Surrogate-model predictions

When a complex of substitutional Ti on the Zr sublattice and W on the Zr site in monoclinic ZrO2 is calculated with estimated HSE06 (remark: shallow levels aren't counted), the CBM-referenced depth of ε(0/-1) is 1.41 eV. We ran ML-estimated HSE06 on a complex of a tin atom occupying a carbon site and an extra, interstitial chromium atom in diamond and found that its complex binding energy, Sn_C(0) + Cr_i(+2) → Sn_C–Cr_i(+2) is 0.77 eV. We ran ML-HSE06 on the Al_Sn-P_Sn complex in α-SnO (space group P4/nmm) (remark: shallow levels aren't counted) and found that its ε(+1/0) − E_V is 0.19 eV. When Si migration by the vacancy mechanism in Ge (space group Fd-3m) (diamond-cubic, on Ge's site, paired with a vacancy of Ge, charge +2) is calculated with estimated r2SCAN, the migration energy is 1.29 eV. We ran estimated HSE06 on a nearest-neighbor pair of S substituting for O and a Br atom occupying an O site in β-Ga2O3 and found that its energy released by the reaction Br_O(+1) + S_O(0) → Br_O–S_O(+1) is 0.06 eV. We ran estimated HSE06 on Ag on La's site next to Li on La's site in hexagonal La2O3 (space group P-3m1) (remark: shallow levels aren't counted) and found that its ε(-1/-2) above the valence band maximum is 1.47 eV. When vacancy-mediated Na_C (V_C partner) with charge +1 in SiC (3C) is calculated with ML-predicted r2SCAN, the activation energy for migration is 5.45 eV. We ran ML-predicted HSE06 on Y at a site normally held by Ga next to interstitial H in zinc-blende GaSb and found that its binding energy (positive if they attract) (Y_Ga(0) + H_i(+1) → Y_Ga–H_i(+1)) is 0.27 eV. We ran estimated HSE06 on Sn substituting for In beside a S atom occupying an O site in bixbyite In2O3 and found that its neutral complex dissociation energy is -0.02 eV. We ran ML-HSE06 on an O vacancy next to a Si interstitial in orthorhombic Si2N2O (remark: shallow levels aren't counted) and found that its thermodynamic charge transition level (+2/+1) from the valence band is 2.32 eV. We ran ML-HSE06 on B on Zr's site next to La on Zr's site in HfZrO4 (space group Pc) (an ordered alloy) and found that its binding energy when E_F lies at the conduction band's bottom is 0.07 eV. We ran ML-estimated HSE06 on the first-neighbour pair formed by the Ca_B substitutional defect and Mg at a site normally held by B in c-BN and found that its binding energy of the complex formed via Ca_B(0) + Mg_B(0) → Ca_B–Mg_B(0) is 1.4 eV. We ran ML-estimated HSE06 on Ni(i) in charge state +1 in AlN (wurtzite) and found that its activation energy for migration is 1 eV. We ran ML-predicted r2SCAN on diffusing P interstitials, q = +1 in cuprite Cu2O and found that its migration barrier is 0.86 eV. When O on La's site next to Zn on Al's site in rhombohedral LaAlO3 is calculated with estimated HSE06, the binding energy of the -1 complex is 0.42 eV. When interstitial Y atoms with charge +3 in bixbyite Sc2O3 is calculated with ML-predicted HSE06, the activation energy for migration is 2.08 eV.